Machine-learning estimates, not calculations

Q: What does ML-HSE06 give for Ge on C's site next to a vacancy of C in C (Fd-3m) (remark: shallow levels aren't counted)?
A: The +1/0 level relative to the VBM is 0.3 eV.

Q: What does estimated HSE06 give for the nearest-neighbour pair of Ge occupying one Si site and one I atom in place of a host O atom in α-quartz SiO2 (remark: shallow levels aren't counted)?
A: The ε(0/-1) − E_V is 6.81 eV.

Q: What does ML-HSE06 give for one Ga atom in place of a host Zr atom next to Ag occupying one Zr site in monoclinic ZrO2 (remark: shallow levels aren't counted)?
A: The +1/0 ionization level above the VBM is 0.45 eV.

Q: What does ML-estimated HSE06 give for a Ti_W substitution beside substitutional Be on the W sublattice in bulk 2H-WSe2 (remark: shallow levels aren't counted)?
A: The thermodynamic -2/-3 level above the valence band is 1.3 eV.